# ML estimates for real and hypothetical materials (not first-principles results)

formula & symmetry & case & functional & remark & result \\
\hline
Sc4In3Si3Au8 & P-1 & - & ML-r2SCAN & - & ħω_p 3.09 eV \\
Ge4La4LiY4 & P-4m2, #115 & - & ML-r2SCAN+rVV10 & - & ΔH_f -0.70 eV atom⁻¹ \\
GaAs0.0625Sb0.9375/GaAs0.125Sb0.875 on InAs(110) & - & - & ML-HSE06 + spin-orbit coupling & this method failed a lab check & valence band lineup (GaAs0.0625Sb0.9375 measured from GaAs0.125Sb0.875) 0.02 eV \\
nitrogen in aluminum at 650 K & - & - & ML-r2SCAN & - & free energy of grain boundary segregation -0.34 eV \\
N2PrPt (001) surface & Pmmn, #59 & - & an ML model of the study of adsorption in HSE06 (starting from r2SCAN's structures) & - & E_ads(H) from HSE06 -0.84 eV \\
N2Zr3 (110) surface & Im-3m, #229 & - & an ML model of the study of adsorption in HSE06 (starting from r2SCAN's structures) & - & E_ads(O) from HSE06 -3.16 eV \\
melt-quenched amorphous Si0.52La0.35Ge0.13O1.28N0.36 & - & - & ML-r2SCAN+rVV10 & a learned potential made the glass & Young's modulus 89 GPa \\
BaZr0.5Sn0.5O3/LaGa0.75In0.25O3 heterostructure, (001) orientation, at the in-plane lattice constant of AgTaO3 & - & - & an ML model of a dielectric-dependent hybrid + spin-orbit coupling & this method failed a lab check & conduction band lineup (LaGa0.75In0.25O3 measured from BaZr0.5Sn0.5O3) -0.74 eV \\
Zn2CaO4 & C2/c & (20-1) surface & ML-r2SCAN & - & NH3 adsorption energy (r2SCAN) -1.29 eV \\
Ag2ScSn & Fm-3m, #225 & - & ML-r2SCAN+D4 & - & bulk modulus 97 GPa \\
melt-quenched amorphous CaO-TiO2-TeO2 (molar ratio 48:32:20) & - & - & ML-r2SCAN+rVV10 & a learned potential made the glass & formation energy per atom (E_form) -2.88 eV atom⁻¹ \\
PuTi3SbO10 & Pna21 & - & ML-HSE06 & - & estimated band-gap energy 2.30 eV \\